At the ML-DFT-r2SCAN level, BaGaTe2N7 [Ama2] shows a mean energy of the longitudinal polar phonons of 30.9 meV.
At the ML-DFT-r2SCAN level, Y3W3Sb4 [I-43d] shows a mean energy of the longitudinal polar phonons of 21.1 meV.
At the ML-DFT-r2SCAN level, La3ZnSb4O12 [P212121] shows a mean energy of the longitudinal polar phonons of 48.1 meV.
According to ML-DFT-r2SCAN, La7H3O8F8 [R-3m] has a mean energy of the longitudinal polar phonons of 55.2 meV.
At the ML-DFT-r2SCAN level, Rb3LuTi4O11 [P42nm] shows a mean energy of the longitudinal polar phonons of 66.2 meV.
According to ML-DFT-r2SCAN, magnesium metaborate (MgB2O4) [R-3c] has a mean energy of the longitudinal polar phonons of 91.2 meV.
According to ML-DFT-r2SCAN, RbMgInF6 [Imma] has a mean energy of the longitudinal polar phonons of 32.5 meV.
According to ML-DFT-r2SCAN, ordered Zn0.5Cd0.5S [Pmc21] has a mean energy of the longitudinal polar phonons of 38.1 meV.
According to ML-DFT-r2SCAN, Ba3Sb2O8 [R-3m] has a mean energy of the longitudinal polar phonons of 33.5 meV.
According to ML-r2SCAN+rVV10 and r2SCAN, BSeF [P3m1] has a mean energy of the longitudinal polar phonons of 75.3 meV.
According to ML-DFT-r2SCAN, BaAsO(BO3) [P63/m] has a mean energy of the longitudinal polar phonons of 43.5 meV.
At the ML-DFT-r2SCAN level, SrLa2O3S [R3m] shows a mean energy of the longitudinal polar phonons of 53.5 meV.